Provenance: each value below was estimated by a machine-learned model emulating the named method, and none was calculated or measured. Some random noise has been added.

For the Cr (110)/Pd2Si (11-21) (Fe2P structure) boundary decorated with hydrogen at 0.88 monolayer coverage (remark: not checked against measurements), ML-predicted DFT-r2SCAN gives the interfacial work of separation as 1.8 J/m2.
ML-predicted DFT-r2SCAN relaxed work of separation (cost per unit area of detaching the film, with the impurity on the more favourable face) for a layer of TiN (001) on a substrate of MoSi2 (001) (molybdenum disilicide structure) with hydrogen at a dose of 7.3e14 cm^-2 sandwiched between them (remark: not checked against measurements): 0.9 J/m2.
We consider the La (111)-on-Ti2N (101) (anti-rutile structure) interface carrying magnesium impurities at 2.6e14 cm⁻² (remark: not checked against measurements), for which the ML-predicted DFT-r2SCAN relaxed separation work (lower of the values for leaving the impurity on the film or on the substrate) is 2.44 J/m2.
We consider Ag (111) deposited over an amount of oxygen equivalent to 1/2 ML on TiSi-terminated Ti5Si3 (10-11) (Mn5Si3 structure) (remark: this method has passed no lab check, and failed one on pairs that react), for which the ML-predicted r2SCAN+rVV10 relaxed interfacial work of separation is 1.2 J/m2.
At the ML-predicted r2SCAN+rVV10 level, the work of separation for the Co (0001)/Sr-terminated SrHfO3 (101) (orthorhombic perovskite structure) boundary decorated with 3.0 atoms/nm² of phosphorus (remark: this method failed a lab check: a work of adhesion's change between two substrates) is 1.5 J/m2.
Based on ML-predicted r2SCAN+rVV10, the relaxed work of separation (cost per unit area of detaching the film, with the impurity on the more favourable face) for Ca (001) deposited over 13.7 atoms/nm² of boron on Ga2O3 (100) (β-gallia structure) (remark: this method failed a lab check: a work of adhesion's change between two substrates) is estimated at 1.0 J/m2.
In the ML-predicted DFT-r2SCAN description of the CuAu (101)/YOF (0001) (rhombohedral oxyfluoride structure) boundary decorated with 0.28 ML of fluorine (remark: not checked against measurements), the interfacial work of separation (both surfaces relaxed, impurity retained by the one that binds it more strongly) is 0.4 J/m2.
For Nb (110) in contact with PtCoO2 (01-12) (delafossite structure) across an interface containing an amount of hydrogen equivalent to 0.17 ML (remark: this method has passed no lab check, and failed one on pairs that react), the film-substrate work of separation (including relaxation, with the impurity remaining on the surface where it is more stable) expected from ML-predicted r2SCAN+rVV10 is 3.6 J/m2.
Using ML-predicted r2SCAN+rVV10, we find that the film-substrate work of separation (including relaxation, with the impurity remaining on the surface where it is more stable) for Ba (110)/N-terminated Ti3AlN (001) (antiperovskite structure) with 1.4e15 atoms/cm² of carbon between film and substrate (remark: this method has passed no lab check, and failed one on pairs that react) is 3.0 J/m2.
The impurity-modified work of separation that ML-predicted r2SCAN+rVV10 assigns to Al3Sc (111)/TiSi2 (111) (C54 structure) with 1.2e15 atoms/cm² of sulfur between film and substrate (remark: this method has passed no lab check, and failed one on pairs that react) is about 1.6 J/m2.
Result for an interface holding an amount of oxygen equivalent to 1/3 ML between Cu (001) and VN (110) (rock salt structure) (remark: not checked against measurements), ML-predicted DFT-r2SCAN level, relaxed interfacial work of separation: about 1.1 J/m2.
The relaxed work of separation (cost per unit area of detaching the film, with the impurity on the more favourable face) that ML-predicted r2SCAN+rVV10 assigns to an interface holding sulfur at 0.15 monolayer coverage between CuZn (110) and TaSi2 (11-21) (C40 structure) (remark: this method has passed no lab check, and failed one on pairs that react) is 1.74 J/m2.
Checked the ML-predicted r2SCAN+rVV10 work of separation for an interface holding 2/3 ML of aluminum between K (110) and TaN-terminated TaN (10-11) (tungsten carbide structure) (remark: this method has passed no lab check, and failed one on pairs that react) and got 1.3 J/m2.
ML-predicted r2SCAN+rVV10 predicts the impurity-modified work of separation for the CuPd (110)/Mo2N (001) (anti-anatase structure) junction incorporating fluorine at a coverage of 0.58 ML (remark: this method has passed no lab check, and failed one on pairs that react) to be 1.18 J/m2.
The ML-predicted DFT-r2SCAN functional places the work of adhesion (energy per area to part the interface into relaxed surfaces, leaving the impurity where the energy is lower) for Ti-terminated Ti3SiC2 (0001) (312 MAX structure) covered first with a sheet density of 1.0e15 oxygen atoms per cm² and then with Sn (100) (remark: not checked against measurements) at 0.20 J/m2.
[ML-predicted r2SCAN+rVV10] The relaxed adhesion energy (work per area to split the interface, minimized over which surface keeps the impurity) for CuAu (101) on YOF (0001) (rhombohedral oxyfluoride structure) with oxygen at a coverage of 1/4 ML trapped beneath the film (remark: this method failed a lab check: a work of adhesion's change between two substrates) is 0.7 J/m2.
